These calculated values have been blurred a little, so none is exact

When Sr on Hf's site next to interstitial H in monoclinic HfO2 (P21/c) is calculated with approximate HSE06 hybrid DFT (remark: the host may rearrange around Sr_Hf–H_i(+2); a lower state of Sr_Hf–H_i(+2) may be missing; the host may rearrange around Sr_Hf(+2)), the binding energy Eb for Fermi level at the host's own trapped hole's level (> 0 is attractive) is -0.1 eV.
We ran approximate HSE06 hybrid DFT on the Ti–Hf complex (Ti_Ga–Hf_Ga) in β-gallium(III) oxide and found that its binding energy Eb for n-type limit, EF = Ec (> 0 is attractive) is -0.13 eV.
When the O–H complex (O_i–H_i) in quartz (silicon dioxide) (P3_221) is calculated with approximate HSE06 hybrid DFT, the binding energy Eb for H_i (q = +1) + O_i (q = 0) -> (H_i–O_i) (q = +1) (> 0 is attractive) is 0.26 eV.
When the B–B complex (B_Si–B_Si) in beta-silicon nitride is calculated with approximate HSE06 hybrid DFT (remark: the host may rearrange around B_Si–B_Si(+1); the host may rearrange around B_Si–B_Si(0)), the Ec − ε(0/+1) is 5.1 eV.
We ran approximate HSE06 hybrid DFT on the H–B complex (H_i–B_Be) in wurtzite beryllia and found that its binding energy Eb for B_Be (q = +1) + H_i (q = +1) -> (B_Be–H_i) (q = +2) (> 0 is attractive) is -0.35 eV.
We ran approximate HSE06 hybrid DFT on the Nb–N complex (Nb_W–N_S) in tungstenite (tungsten disulphide) (P6_3/mmc) and found that its binding energy Eb for N_S (q = -1) + Nb_W (q = -1) -> (N_S–Nb_W) (q = -2) (> 0 is attractive) is -0.63 eV.
When the Si–N complex (Si_Zr–N_O) in monoclinic zirconium dioxide is calculated with approximate HSE06 hybrid DFT (remark: some electrons of Si_Zr(-2) may be the host's own), the binding energy Eb for n-type limit, EF = Ec (> 0 is attractive) is -0.59 eV.
We ran approximate HSE06 hybrid DFT on Ti-vacancy-assisted migration of Ti-site Hf in anatase titania (q = -4) (remark: The r2SCAN search in 216 sites also met a path whose top is at only about 2.3 eV) and found that its migration barrier in the (1 0 -1) plane is 3.27 eV.
We ran approximate r2SCAN meta-GGA on Be migration by the vacancy mechanism in AlN (P63mc) (wurtzite, on Al's site, paired with a vacancy of Al, charge -4) (remark: The guest and the vacancy have formal charges of one sign, so they may repel, and be kept together only by the definition) and found that its migration barrier in the (0 0 1) plane is 2.46 eV.
When the vacancy–N complex (V_Mo–N_S) in molybdenite (molybdenum disulphide) (P6_3/mmc) is calculated with approximate HSE06 hybrid DFT (remark: N_S–v_Mo can rearrange into a lower defect), the binding energy Eb for neutral pair from neutral constituents (> 0 is attractive) is 0.68 eV.
We ran approximate HSE06 hybrid DFT on the vacancy–Y complex (V_O–Y_Zr) in HfZrO4 (HZO) (Pc) (modeled as an ordered alloy) and found that its ε(+1/+2) − Ev is 0.46 eV.
When Be on C's site next to Mg on C's site in C (Fd-3m) is calculated with approximate HSE06 hybrid DFT, the binding energy Eb for Be_C (q = -1) + Mg_C (q = -1) -> (Be_C–Mg_C) (q = -2) (> 0 is attractive) is 3.82 eV.